Neural-network predictions for known or invented materials (not simulated directly):

Calculations on trigonal Pb5Bi2Se2S6 (P-3m1) with ML-HSE06 yield a predicted band gap of 0.87 eV. Calculations on the (Ga_Zn + Zn_Ga) defect complex in hexagonal Sr2Ga12Zn7 (P-6) (charge: 0) with ML-r2SCAN yield an energy to exchange two nearby atoms of -0.05 eV. Calculations on monolayer h-BN on Ir(110) with ML-r2SCAN+rVV10 with HSE06 band edges (remark: this method failed a lab check) yield an electron barrier of 2.42 eV. With ML-TASK, we obtain for MgCr2HfS6 (R3) a predicted band gap of 1.51 eV. With ML-r2SCAN+rVV10, we obtain for WSi2(101) covered by CoAl(110) (remark: this method failed a lab check) a work of separation of 3.72 J/m². With ML-r2SCAN, we obtain for the (Sn_Zn + Zn_Sn) defect complex in monoclinic ZnSn2 (P21/c) (charge: 0) an energy to exchange two nearby atoms of 0.66 eV. With ML-HSE06 + SOC, we obtain for the GaAs1−xSbx (x = 0.25)–CdxMg1−xS (x = 0.1875) heterointerface, coherently strained to (001)-oriented GaSb (remark: this method failed a lab check) an electron barrier from the first layer into the second of 0.73 eV. Calculations on hexagonal HfTi2C2Te (P63/mmc) with ML-r2SCAN yield a predicted band gap of 0.00 eV. With ML-r2SCAN, we obtain for hexagonal YRh6Ge3Sn (P-6m2) a predicted band gap of 0.00 eV. Calculations on orthorhombic PdIrMn (Fdd2) with ML-r2SCAN yield a plasma frequency of 2.60 eV. Calculations on Pm-3m KZnF3(100) on Fd-3m ZnAl2S4(100) with ML-r2SCAN+rVV10 with HSE06 band edges yield a valence offset (film less substrate) of -1.79 eV. With ML-r2SCAN+rVV10, we obtain for MgZn2BeTe4 (I-42m) (remark: without LO-TO splitting) a highest zone-center phonon of 425 cm⁻¹. Calculations on crystalline Au3ZrN4 on a-HfO2 with ML-r2SCAN (remark: a learned potential made the glass) yield a unrelaxed work of separation of 1.76 J/m². Calculations on melt-quenched amorphous Se56Ga38As6 with ML-r2SCAN+rVV10 (remark: a learned potential made the glass) yield a formation energy of -0.53 eV/atom. Calculations on orthorhombic CoSiNiO6 (Pna21) with ML-r2SCAN+U+rVV10 yield an electron effective mass of 4.4 electron masses. Calculations on Sr2MnTeO6 (Fm-3m) with ML-HSE06 yield an electronic permittivity of 3.78. Calculations on melt-quenched amorphous SnO2-Ta2O5 (molar ratio 86.4:13.6) with ML-r2SCAN+rVV10 (remark: a learned potential made the glass) yield a density of 6.92 g/cm³. With ML-r2SCAN+rVV10, we obtain for an isolated Be impurity in rhombohedral P (R-3m) a heat of solution from its element of 0.49 eV. Calculations on melt-quenched amorphous Ge40Te38Se22 with ML-r2SCAN+rVV10 (remark: a learned potential made the glass) yield a density of 5.08 g/cm³. Calculations on the orthorhombic ScAs2(100) surface (Fddd) with ML-r2SCAN yield a work function of 4.73 eV. With ML-r2SCAN, we obtain for the tetragonal Sc2HfRu3(110) surface (P4/mmm) a surface energy of 2.27 J/m². Calculations on orthorhombic LiSr2NH2 (Pnma) with ML-r2SCAN (remark: without LO-TO splitting) yield a highest zone-center phonon of 901 cm⁻¹. Calculations on Ba and Yb on each other's sites in Ba3YbIr2O9 (C2/c) (charge: 0) with ML-r2SCAN yield an energy to exchange two nearby atoms of 3.40 eV. With ML-r2SCAN, we obtain for a film of RhPb on InGaAs2(110) an interface energy of 0.41 J/m².